Surrogate-model predictions for materials that may not exist (not calculations):

Cs3Sc3RhO8 (space group R-3m) by ML-DFT (r2SCAN) -> electron band mass 3.8 mₑ
NdGa3(AlO3)4 (space group R32) by ML-DFT (r2SCAN) -> electron band mass 0.43 mₑ
Sr3Be8Al6GeSiN16 (space group P3m1) by ML-HSE06 with spin-orbit coupling where it matters, over all directions -> electron band mass 0.54 mₑ
CaSnB2Se6 (space group I-4) by ML-DFT (r2SCAN) -> electron band mass 0.65 mₑ
RbScO2 (space group I-42d) by ML-DFT (r2SCAN) -> electron band mass 0.53 mₑ
ReO2H3 (space group P2_1/c) by ML-r²SCAN+rVV10 -> electron band mass 1.35 mₑ
C22H12N6NbS4 (space group P-1) by ML-r²SCAN+rVV10 -> electron band mass 5.7 mₑ
distrontium stannate (Sr2SnO4) (space group I4/mmm) by ML-r²SCAN+U -> electron band mass 0.37 mₑ